Read every value below as a machine-learned estimate of what the stated method would give, not as a calculation or measurement. Some random noise has been added.

The estimated r2SCAN data give the interfacial segregation energy for a single Sb atom replacing Ge placed at the HfN-on-Ge(110) interface (remark: an idealized interface) as -1.5 eV.
In estimated r2SCAN, the segregation energy per atom (most stable interface position minus a position inside the semiconductor) associated with substitutional S located at the SiGe(110)/WSi$_{2}$ boundary (remark: an idealized interface) is -2.3 eV.
Checked the estimated r2SCAN best-site segregation energy (interface minus semiconductor interior) for a single Al interstitial at the interface of Ni$_{2}$Ge on Ge(001) (remark: an idealized interface) and got -2.24 eV.
Using estimated r2SCAN, we find that the solute segregation energy (energy with the dopant at its preferred interface site less that with it in the semiconductor) for Sc$_{5}$Si$_{3}$ on Si(111) with a single H interstitial at the interface (remark: an idealized interface) is -1.1 eV.
If you need the segregation energy per dopant atom for one W atom in an interstitial position at the plane of contact between Sc$_{5}$Si$_{3}$ (Mn5Si3 type) and Ge(001) (remark: an idealized interface), estimated r2SCAN gives -3.61 eV.
Estimated r2SCAN segregation energy (final minus initial energy as the dopant leaves the semiconductor interior for the best interface site) for the Sc$_{3}$Si$_{5}$/Si(001) heterointerface hosting the Nb_i defect (remark: an idealized interface): -1.6 eV.
According to estimated r2SCAN, the segregation energy (negative when the best interface site is more stable than a site inside the semiconductor) for Zr at an interstitial site located at the Si(001)/Ca$_{5}$Ge$_{3}$ (relaxed from COD 1525750) boundary (remark: an idealized interface) equals -1.3 eV.
The estimated r2SCAN bulk-to-interface segregation energy for one Mn atom in an interstitial position located at the SiGe(001)/Hf$_{0.7}$Al$_{0.3}$O$_{1.59}$N$_{0.18}$ boundary (remark: an idealized interface; a learned potential made the glass) is about -0.24 eV.
For the interface segregation energy (lowest-energy interface site minus semiconductor bulk site) of an extra vanadium atom between lattice sites at the junction of YGe (CrB type) and Si(111) (remark: an idealized interface), estimated r2SCAN yields -1.17 eV.
The estimated r2SCAN functional places the dopant segregation energy (best interface site relative to the semiconductor interior, negative if the interface is preferred) for H at an interstitial site sitting between the LaSn$_{3}$ film and the Si(110) surface (remark: an idealized interface) at -1.6 eV.
The estimated r2SCAN prediction for the segregation energy per dopant atom of interstitial Ni where HfAl$_{3}$ meets Ge(110) (remark: an idealized interface) is -2.55 eV.
We consider a single Cu interstitial where Os meets Si(001) (remark: an idealized interface), for which the estimated r2SCAN dopant segregation energy (positive if the dopant prefers the semiconductor interior to every interface site) is -1.9 eV.
If estimated r2SCAN is used for Eu on SiGe(001) with the H interstitial at the interface (remark: an idealized interface), the resulting interfacial segregation energy is -2.9 eV.
Within estimated r2SCAN, the segregation energy (dopant energy at the best interface site minus that inside the semiconductor) for the Na_i defect sitting between the LaRh$_{2}$ film and the Ge(110) surface (remark: an idealized interface) comes to -1.0 eV.
If estimated r2SCAN is used for the S interstitial at the plane of contact between YIn$_{3}$ (relaxed from COD 1539399) and Si(110) (remark: an idealized interface), the resulting segregation energy (minimum dopant energy over interface sites minus its energy within the semiconductor) is -3.5 eV.
The value we adopt for the estimated r2SCAN interfacial dopant segregation energy of one O atom in an interstitial position at the interface that Ge(111) forms with Ni$_{2}$Si (remark: an idealized interface) is about -0.9 eV.
Result for one N atom in an interstitial position at the ZrNi$_{2}$Si$_{2}$/Si(001) interface (remark: an idealized interface), estimated r2SCAN level, energy of segregation (dopant at the optimal interface site minus dopant in the semiconductor): -2.01 eV.
Our estimated r2SCAN estimate of the interfacial segregation energy for the Ta$_{0.7}$Ga$_{0.3}$O$_{2.2}$/Si(001) heterointerface hosting P on the Si sublattice (remark: an idealized interface; a learned potential made the glass) is -0.5 eV.
